{"compound": "interface of zinc telluride with Al₀.₃₁₂₅In₀.₆₈₇₅As, pseudomorphic on InAs(110)", "method": "ML-HSE06 with spin–orbit coupling", "remark": "this method failed a lab check", "electron barrier from the first layer into the second [eV]": -1.28}
{"compound": "Sr4AlSbO8", "space_group": "Cmmm", "method": "ML-r2SCAN", "bulk modulus [GPa]": 129}
{"compound": "monoclinic CsRb₅NpN₂O₁₁", "space_group": "Cm, #8", "method": "ML-r2SCAN", "shear modulus [GPa]": 10.8}
{"compound": "interface of BaSn₀.₅Zr₀.₅O₃ with Ca₀.₅Ba₀.₅TiO₃, pseudomorphic on BiGa₀.₇₅In₀.₂₅O₃(001)", "method": "an ML model of a dielectric-dependent hybrid with spin–orbit coupling", "remark": "this method failed a lab check", "electron barrier from the first layer into the second [eV]": -2.66}
{"compound": "Pmc21 AlInN2(010) [wurtzite (10-10)] on Pca21 Bi2MoO6(100), fit 2", "method": "ML-r2SCAN+rVV10", "remark": "this method failed a lab check", "work of separation [J/m²]": 1.46}
{"compound": "rhombohedral TlIn₂F₉", "space_group": "R3, #146", "system": "(011̄5)-oriented surface, from the bulk band edges", "method": "ML-HSE06", "ionization energy [eV]": 11.76}
{"compound": "ruthenium(0001) on a Mo-ended molybdenum diboride (0001) substrate", "method": "ML-r2SCAN+rVV10", "remark": "this method failed a lab check", "work of separation [J/m²]": 5.71}
{"compound": "monoclinic Na₂AgF₄", "space_group": "P2₁/c, #14", "system": "(100)-oriented surface, from the bulk band edges", "method": "ML-HSE06", "ionization energy [eV]": 7.24}